Predictions of a model fitted to DFT (not simulated directly):

compound & symmetry & system & theory & remark & result \\
\hline
Cu$_2$NiAl(001) slab & No. 99 & - & ML-r2SCAN & - & E$_{surf}$ 1.80 J/m2 \\
Zn$_{23}$Mo$_7$ZrSnN$_{32}$ & No. 8 & - & ML-r2SCAN & - & elastic shear modulus 63 GPa \\
barium tungsten oxide-II & - & - & ML-r2SCAN & - & static relative permittivity 16.3 \\
MgMnSn$_2$ & No. 63 & - & ML-r2SCAN & - & bulk modulus K 49.4 GPa \\
Cd$_3$Se$_4$ & No. 21 & - & ML-r²SCAN+rVV10 & - & elastic shear modulus 12.3 GPa \\
Ga$_4$GeS$_7$ & No. 7 & - & ML-r2SCAN & - & electron effective mass m* 0.48 mₑ \\
NbFeAu2 & P4/mmm & - & ML-r2SCAN & - & elastic shear modulus 54 GPa \\
ordered Hf$_{0.5}$Zr$_{0.5}$O$_2$ & No. 65 & neutral O monovacancy ($\mathrm{V_{O}}$), O-rich conditions & ML-r2SCAN & - & defect formation energy 7.12 eV \\
interface of β-(Al$_{0.625}$Ga$_{0.375}$)$_2$O$_3$ with β-Al$_{1.25}$In$_{0.25}$Ga$_{0.5}$O$_3$ (substrate: β-Ga$_2$O$_3$($\bar{2}$01)) & - & - & an ML model of a dielectric-dependent hybrid with spin–orbit coupling & this method failed a lab check & barrier height for electrons going from the first layer to the second layer -0.24 eV \\
Sr3Mg3Sb4 & Pm & - & ML-r²SCAN+rVV10 & - & estimated E$_{gap}$ 1.02 eV \\
Co$_2$Ni$_3$Ir & No. 12 & - & ML-r²SCAN, quasi-harmonic to first order & - & direction-averaged linear expansion coefficient α$_L$(300 K) computed with the r2SCAN functional 10.5 ppm/°C \\
YTa$_4$AlSN$_8$(10$\bar{1}$) slab & No. 4 & - & ML-r²SCAN+D4 & - & ionisation energy 5.17 eV \\
YPdSi & No. 189 & Si_Pd + Pd_Si antisite pair, charge: 0 & ML-r2SCAN & - & total energy change on exchanging the positions of two nearby atoms 1.20 eV \\
Zn$_3$In$_2$S$_6$ & No. 146 & - & ML-r2SCAN & - & hole eff. mass 1.14 mₑ \\
NiBiB & No. 148 & - & ML-r2SCAN & - & ρ(300 K) 25.9 micro-ohm cm \\
Ta$_2$WTe & No. 129 & - & ML-r²SCAN+rVV10 & - & bulk modulus K 86 GPa \\